Estimates, from a fitted model

For each compound: ML-estimated Debye temperature [K]; ML-estimated modulus of compression [GPa]
Tm2CoO8: 337 84
Mg3In2Si3O12: 606 147
Ba0.9Sr0.1LaNiO4: 352 119
Mg2LaNi4: 316 89
Cr0.45Rh0.55: 429 213
Fm-3m Co0.6Fe2.4Si: 488 188
Ca2MgTeO6: 578 142
Ti3Nb9Sb4: 310 152
Pnma KOsO3: 418 140
CsB10H13N: 286 13.8
Mn3SnRh: 333 106
Na2NbGeO5: 447 73
Nd(InO2)3: 401 166
K6CoBi2: 139 14.5
P63/mmc Nb2SB0.93C0.07: 519 203
Ba2ZnAs2Mn2O2: 254 61
Si0.93Sn0.07: 536 89
osmium tetrabromide: 121 13.0
I4/mmm SrSi2Ni2: 360 75
Sr2CuTe0.44W0.56O6: 390 133
Ca2.99Mg0.01Fe1.99Al0.01Ge3O12: 601 145
YbInP2: 263 79
SrNb4Ge12: 384 114
NbAlPd2: 216 171
Im-3m Ta0.97Zr0.03: 257 195